Estimates, from a fitted model

Columns: ML-estimated bulk modulus [GPa]; ML-estimated melting point [K]; ML-estimated shear modulus [GPa]
TmSbO4 is 170 2000 72
Ca2S is 42 1800 19
Sc2W2O7 (Fd-3m) is 210 2100 90
Ca3RhN3 is 90 1600 46
As0.03P0.97Cl0.927 is 10 350 5.6
Cu2SnAu is 110 960 34
Fe2C4SeN4O6 is 22 700 12
TeSiO4 is 54 1100 39
CuLi6 is 19 510 7.0
K4Mg6ZnAs6 is 34 1400 23
Cu3Al2Si2.91Ge0.09O12 (Ia-3d) is 170 1700 100
LuAgW2O8 is 120 1400 39
Hf3GeC2 (P63/mmc) is 200 2900 130
LaRh is 79 1500 20
Ba0.6Eu1.4CdAs2 is 45 1500 29
Co(BrO3)2 is 24 580 15
ZrNb2 is 140 2000 24
BaHf0.9V0.1O3 is 160 2700 100
La3Si2BrO8 is 110 2000 49
PrMn4Bi12 is 48 810 17
EuGd2Hf2CrO10 is 160 2200 80
CaCo2Bi2 is 57 1100 24
Zr5O6 is 190 2400 100
Mg1.26Fe0.74SiO4 (Fd-3m) is 190 1800 90
MgSn2 is 42 650 16
Sm2SrTm2O7 is 140 2400 72
GdNiTe is 62 1600 30
RbAlSiO4 is 54 1600 34
Cr2GeO4 is 130 1700 70
KBaF3 is 40 1300 19
Ni2Mo3C0.65N0.35 is 330 1800 130
CeRu2NP (Cmcm) is 160 1800 80